Estimated by a model fitted to DFT

We ran surrogate r2SCAN+rVV10 on Sn (101)/CdGeAs2 (101) (remark: this method failed a lab check: work of separation) and found that its work of separation is 0.74 J/m².
We ran surrogate r2SCAN+rVV10 on Fm-3m YH2(111) on Imm2 Cu2GeTe3(101) and found that its work of separation is 1.28 J/m².
When CuAl2 (101)/PaN (111) is calculated with surrogate r2SCAN+rVV10, the work of separation is 3.15 J/m².
When Fd-3m La2Zr2O7(110) on F-43m YNiSb(110) is calculated with surrogate r2SCAN+rVV10, the work of separation is 1.11 J/m².
When Pt (100)/AlAs (111)B is calculated with surrogate r2SCAN+rVV10 (remark: this method failed a lab check: work of separation), the work of separation is 3.36 J/m².
When Immm Ti3B4(001) on P63/mmc Nb2GaC(0001) is calculated with surrogate r2SCAN+rVV10, the work of separation is 3.72 J/m².
We ran surrogate r2SCAN+rVV10 on R-3c Ba3W2O9(11-20) on Pbcn AlTaO4(001) and found that its work of separation is 0.64 J/m².
When HfTe3 (001)/Li3TaO4 (001) is calculated with surrogate r2SCAN+rVV10 (remark: this method failed a lab check: work of separation), the work of separation is 0.36 J/m².
We ran surrogate r2SCAN+rVV10 on I41/amd Mo2N(001) on P21/m Pt6Si5(001) and found that its work of separation is 3.09 J/m².
When Mg (10-11)/SrS2 (001) is calculated with surrogate r2SCAN+rVV10 (remark: this method failed a lab check: work of separation), the work of separation is 2.05 J/m².
We ran surrogate r2SCAN+rVV10 on Cu (001) on top of CaWO4 (112) (remark: this method failed a lab check: a work of adhesion's change between two substrates) and found that its work of separation is 0.78 J/m².
We ran surrogate r2SCAN+rVV10 on CaHCl (001)/CdTe (110) and found that its work of separation is 0.19 J/m².